Machine-learning estimates, not calculations

Formula	Method	Ideal work of separation [J m-2]
R3̄m Bi₄Se₃ (0001) with a Pmmn Ag₃Sn (001) overlayer	ML-predicted r2SCAN+rVV10	0.6